Machine-learning estimates, not calculations

We ran ML-r²SCAN+rVV10 on a film of rock-salt InTe(100) on cubic Fe3O4(111) and found that its work of interfacial separation is 1.48 J m⁻².
When a film of cubic Mg2Sn(111) on trigonal Nd2O2Se(0001) is calculated with ML-r²SCAN+rVV10, the work of interfacial separation is 0.93 J m⁻².
We ran ML-r²SCAN+rVV10 on a film of fcc Au(111) on cubic ZrRu(100) and found that its work of interfacial separation is 3.72 J m⁻².
We ran ML-r²SCAN+rVV10 on a film of B2 TiRe(110) on orthorhombic perovskite SrRuO3(100) and found that its work of interfacial separation is 3.68 J m⁻².